ML estimates

## InPaO4 (C2/m, monoclinic)
ML-DFT-r2SCAN results
energy of cohesion: 6.35 eV/atom

## Zr2Mn4Zn3Mo4C7 (R3m, rhombohedral)
ML-DFT-r2SCAN results
energy of cohesion: 5.50 eV/atom

## Cs3Fe2Br3Cl4 (Imm2, orthorhombic)
ML-r2SCAN+rVV10 results
energy of cohesion: 3.47 eV/atom

## Rb2BaLi2Cd3Te2O12 (R-3m, rhombohedral)
ML-DFT-r2SCAN results
energy of cohesion: 3.89 eV/atom

## Cu2OBr2 (C2/m, monoclinic)
ML-DFT-r2SCAN results
energy of cohesion: 3.19 eV/atom

## CaGe2F11 (Ibam)
ML-DFT-r2SCAN results
energy of cohesion: 4.16 eV/atom

## LiInSeTe (C2/m)
ML-r2SCAN+rVV10 results
energy of cohesion: 3.21 eV/atom

## Sr2AuGe3 (P4/mbm, tetragonal)
ML-DFT-r2SCAN results
energy of cohesion: 3.78 eV/atom

## Y8Te3 (C2/m, monoclinic)
ML-r2SCAN+rVV10 results
energy of cohesion: 4.75 eV/atom

## Ba2GaIrO6 (Pmm2, orthorhombic)
ML-DFT-r2SCAN results
energy of cohesion: 5.23 eV/atom

## Fe2Co2Si3 (Im-3m)
ML-DFT-r2SCAN results
energy of cohesion: 4.95 eV/atom

## RhPtH (P-6m2, hexagonal)
ML-r2SCAN+rVV10 results
energy of cohesion: 4.73 eV/atom

## WSb7Te16F48 (P1, triclinic)
ML-r2SCAN+rVV10 results
energy of cohesion: 3.54 eV/atom

## CdInAlSe4 (I-4)
ML-DFT-r2SCAN results
energy of cohesion: 3.30 eV/atom

## Ce2SnSb3 (P1, triclinic)
ML-r2SCAN+rVV10 results
energy of cohesion: 4.36 eV/atom

## BiGa6Cu (Fm-3m)
ML-DFT-r2SCAN results
energy of cohesion: 2.72 eV/atom

## KCu3S2 (C2/m, monoclinic)
ML-DFT-r2SCAN results
energy of cohesion: 3.62 eV/atom

## Zr2Co3AuAl2 (P3m1, trigonal)
ML-DFT-r2SCAN results
energy of cohesion: 4.97 eV/atom

## Cs2HgTiS4 (Fddd)
ML-DFT-r2SCAN results
energy of cohesion: 3.58 eV/atom

## Au6PdRu (Fm-3m, cubic)
ML-DFT-r2SCAN results
energy of cohesion: 3.74 eV/atom

## YbRu2Ir2Sb12 (C2/m)
ML-DFT-r2SCAN results
energy of cohesion: 3.90 eV/atom

## Y3Ir2FeMg3 (P-62m, hexagonal)
ML-DFT-r2SCAN results
energy of cohesion: 4.49 eV/atom

## Ca4MgCu (F-43m)
ML-DFT-r2SCAN results
energy of cohesion: 2.34 eV/atom

## Dy12Zr6In2GaCo6 (Cmmm, orthorhombic)
ML-DFT-r2SCAN results
energy of cohesion: 4.70 eV/atom